Machine-learning estimates, not calculations

When Pm-3m TbMg(100) on P-3m1 CaCd2P2(0001) is calculated with ML-r²SCAN+rVV10 (remark: this method failed a lab check: work of separation), the work per unit area to separate the interface into two free surfaces is 2.06 J/m².
When Pnma NdGaO3(001) on Fm-3m NaCl(110) is calculated with ML-r²SCAN+rVV10, the work per unit area to separate the interface into two free surfaces is 1.03 J/m².
We ran ML-r²SCAN+rVV10 on Im-3m Li(111) on Pm-3m KMnF3(100) (remark: this method failed a lab check: work of separation) and found that its work per unit area to separate the interface into two free surfaces is 1.93 J/m².
When a film of Fe(110) on LaScO3(010) (orthorhombic perovskite type) is calculated with ML-r²SCAN+rVV10 (remark: this method failed a lab check: a work of adhesion's change between two substrates), the reversible work per unit area to separate the interface into two free surfaces is 1.68 J/m².
When Pm-3m AuZn(110) on I4/mmm Y2BiO2(103) is calculated with ML-r²SCAN+rVV10, the work per unit area to separate the interface into two free surfaces is 1.3 J/m².
We ran ML-r²SCAN+rVV10 on P-3m1 Sm2O2S(0001) on I4/mcm TlInTe2(110) and found that its work per unit area to separate the interface into two free surfaces is 0.44 J/m².
We ran ML-r²SCAN+rVV10 on Mg(0001) on BaO-ended BaSnO3(001) (cubic perovskite structure) (remark: this method failed a lab check: a work of adhesion's change between two substrates) and found that its reversible work per unit area to separate the interface into two free surfaces is 0.69 J/m².
We ran ML-r²SCAN+rVV10 on I-42d CuInSe2(101) on R-3m RbLuO2(0001) and found that its work per unit area to separate the interface into two free surfaces is 0.4 J/m².
We ran ML-r²SCAN+rVV10 on Fm-3m Ir(110) on I4/mmm Y2BiO2(103) and found that its work per unit area to separate the interface into two free surfaces is 2.67 J/m².
When R-3m Sr2NI(10-14) on R-3m B6As(10-11) is calculated with ML-r²SCAN+rVV10, the work per unit area to separate the interface into two free surfaces is 0.69 J/m².
When Fm-3m Pt(110) on P6222 NbSi2(0001) is calculated with ML-r²SCAN+rVV10, the work per unit area to separate the interface into two free surfaces is 4.83 J/m².
When Pm-3m LaB6(111) on P42/mnm MoO2(101) is calculated with ML-r²SCAN+rVV10, the work per unit area to separate the interface into two free surfaces is 2.27 J/m².